| Crystal | Symmetry | System | Theory | Result |
|---|---|---|---|---|
| monoclinic RaSrTiZrO6 | P21 | temperature: 300 | ML-r²SCAN | isotopically pure average lattice thermal conductivity at 300 K (r2SCAN, BTE) 2.09 W/(m·K) |
| AgGaTeS | Cc | at 300 K | ML-r2SCAN+rVV10 | monoisotopic lattice thermal conductivity 0.90 W/(m·K) |
| monoclinic CuP2F8 | P21/c | T = 300 K | ML-r²SCAN | monoisotopic lattice thermal conductivity 0.74 W/(m·K) |
| PbCaO2 | Pnma | - | ML-r²SCAN | isotopically pure average lattice thermal conductivity at 300 K (r2SCAN, BTE) 3.4 W/(m·K) |
| rhombohedral ErOI | R-3m | temperature: 300 | ML-r2SCAN+rVV10 | isotopically pure average lattice thermal conductivity at 300 K (r2SCAN, BTE) 8.8 W/(m·K) |
| Ag2WTe4 | P-42m | at 300 K | ML-r2SCAN+rVV10 | monoisotopic lattice thermal conductivity 1.59 W/(m·K) |
| rhombohedral Ca2AlNbO6 | R3 | T = 300 K | ML-r²SCAN | monoisotopic lattice thermal conductivity 5.1 W/(m·K) |
| Fe3Ni2Sn2Ge3O15 | P-1 | temperature: 300 | ML-r²SCAN | isotopically pure average lattice thermal conductivity at 300 K (r2SCAN, BTE) 7.4 W/(m·K) |
| monoclinic SrSnAsP | Cc | T = 300 K | ML-r2SCAN+rVV10 | monoisotopic lattice thermal conductivity 1.18 W/(m·K) |
| rhombohedral CdInAsS | R3m | T = 300 K | ML-r²SCAN | monoisotopic lattice thermal conductivity 13.2 W/(m·K) |
| triclinic CaAuF6 | P-1 | T = 300 K | ML-r²SCAN | monoisotopic lattice thermal conductivity 2.00 W/(m·K) |
| orthorhombic NH4LiSeO4 | Pna21 | T = 300 K | ML-r²SCAN | monoisotopic lattice thermal conductivity 1.45 W/(m·K) |
| trigonal CaZnTeS | P3m1 | T = 300 K | ML-r²SCAN | monoisotopic lattice thermal conductivity 2.47 W/(m·K) |
| B2InS3 | C2/m | - | ML-r2SCAN+rVV10 | isotopically pure average lattice thermal conductivity at 300 K (r2SCAN, BTE) 5.2 W/(m·K) |
| CaAgPO4 | P21 | at 300 K | ML-r²SCAN | monoisotopic lattice thermal conductivity 1.25 W/(m·K) |
| AcAl10Bi2P9 | P4mm | temperature: 300 | ML-r2SCAN+rVV10 | isotopically pure average lattice thermal conductivity at 300 K (r2SCAN, BTE) 10.2 W/(m·K) |
| triclinic ordered Al0.32In0.48Ga0.2Sb | P-1 | T = 300 K | ML-r2SCAN+rVV10 | monoisotopic lattice thermal conductivity 9.5 W/(m·K) |
| triclinic ordered K0.75Na0.25AcCr2O8 | P-1 | T = 300 K | ML-r²SCAN | monoisotopic lattice thermal conductivity 0.75 W/(m·K) |
| monoclinic LuCSe | C2/m | temperature: 300 | ML-r²SCAN | isotopically pure average lattice thermal conductivity at 300 K (r2SCAN, BTE) 7.5 W/(m·K) |
| triclinic Mg3In2GeO8 | P-1 | T = 300 K | ML-r²SCAN | monoisotopic lattice thermal conductivity 10.5 W/(m·K) |
| orthorhombic Al2InGa6P9 | Pmn21 | temperature: 300 | ML-r²SCAN | isotopically pure average lattice thermal conductivity at 300 K (r2SCAN, BTE) 46 W/(m·K) |
| monoclinic BaMnV2O7 | P21/c | T = 300 K | ML-r2SCAN+U | monoisotopic lattice thermal conductivity 1.67 W/(m·K) |
| triclinic ErIn3Ga2Sn3Te12 | P-1 | temperature: 300 | ML-r²SCAN | isotopically pure average lattice thermal conductivity at 300 K (r2SCAN, BTE) 0.50 W/(m·K) |
| monoclinic silver indium tungsten oxide (AgInW2O8) | C2/c | T = 300 K | ML-r²SCAN | monoisotopic lattice thermal conductivity 2.81 W/(m·K) |
| AgLiIn10S16 | P-4m2 | - | ML-r²SCAN | isotopically pure average lattice thermal conductivity at 300 K (r2SCAN, BTE) 2.57 W/(m·K) |
| InCr5Se8 | C2/m | - | ML-r²SCAN | isotopically pure average lattice thermal conductivity at 300 K (r2SCAN, BTE) 1.52 W/(m·K) |
| monoclinic LaMoO4Br | Pc | T = 300 K | ML-r²SCAN | monoisotopic lattice thermal conductivity 1.11 W/(m·K) |
| monoclinic La2CrFeF12 | P2/c | T = 300 K | ML-r2SCAN+U | monoisotopic lattice thermal conductivity 1.48 W/(m·K) |
| monoclinic Pa2Se5 | C2/c | - | ML-r²SCAN | isotopically pure average lattice thermal conductivity at 300 K (r2SCAN, BTE) 1.63 W/(m·K) |
| SrLi2La2ZrO7 | Pnma | at 300 K | ML-r²SCAN | monoisotopic lattice thermal conductivity 2.16 W/(m·K) |
| Ba2SmScS5 | Pbcn | at 300 K | ML-r2SCAN+rVV10 | monoisotopic lattice thermal conductivity 1.94 W/(m·K) |
| CaGaO(BO3) | Ccc2 | - | ML-r²SCAN | isotopically pure average lattice thermal conductivity at 300 K (r2SCAN, BTE) 3.6 W/(m·K) |